Values estimated by a neural network for possibly hypothetical materials.

ML-r²SCAN+rVV10 gives Sc5PTe5 [C2/m] an ε1 at 633 nm of 9.4. ML-r2SCAN gives AgIn6Sn2 [C2/m] an ε1 at 633 nm of -35.1.